A fitted model's guesses for possibly hypothetical materials (not first-principles results)

K3NaTa2O8 (space group P-1) | ML-r²SCAN shifted to the HSE06 gap | onset of direct absorption at 10 per μm: 6.52 eV
HfRhPdZn (space group F-43m) | ML-r²SCAN | interband ε2 (0.75 eV): 35.3